Approximate values from a learned model (not calculations).

## AgF4 (C2/m)
ML-HSE06 results
predicted energy gap: 2.1 eV

## germanium monosulfide (GeS) (P2₁3, No. 198)
ML-HSE06 results
predicted energy gap: 2.3 eV

## Ca₇MgSn₄ (Im-3, No. 204)
ML-GW (G0W0@HSE06) results
predicted energy gap: 0.7 eV

## Na₃AlGa₃Sb₃As₂ (I-4m2, No. 119)
ML-HSE06 with spin-orbit coupling results
predicted energy gap: 0.7 eV

## Ta3NbO4F12 (C2/m)
ML-HSE06 results
predicted energy gap: 5.5 eV

## Co₄Hf₃O₁₂ (P1, No. 1)
ML-HSE06 results
predicted energy gap: 3.0 eV

## Rb₅AgO₂Cl₂ (Cmmm, No. 65)
ML-HSE06 results
predicted energy gap: 2.7 eV

## SnIrCl5 (P21)
ML-DD-RSH-CAM results
predicted energy gap: 4.4 eV

## Y3AsO7 (P21/c)
ML-HSE06 results
predicted energy gap: 4.9 eV

## Sc₂Al₃In₂GaO₁₂ (P2/m, No. 10)
ML-HSE06 results
predicted energy gap: 4.7 eV

## Tb₁₅In₂GeSe₁₉ (P-3m1, No. 164)
ML-HSE06 results
remark: 4f levels left out
predicted energy gap: 0.0 eV

## Rb2Ca(O2)2 (Fddd)
ML-HSE06 results
predicted energy gap: 4.1 eV

## C₁₄H₁₀N₂O (P-1, No. 2)
ML-HSE06 results
predicted energy gap: 3.2 eV

## NaSi₂N₃ (Pbcn, No. 60)
ML-HSE06 results
predicted energy gap: 5.4 eV

## LiTaAlF9 (R-3m)
ML-GW (G0W0@r2SCAN) results
predicted energy gap: 10.9 eV

## Rb₂BaSi₂F₁₂ (Immm, No. 71)
ML-DD-r2SCANH with spin-orbit coupling results
predicted energy gap: 11.3 eV